ML-r²SCAN+rVV10 predicts that a Mn2CrTh4C7(111) slab [Cmm2, #35] has a work function φ of 3.14 eV.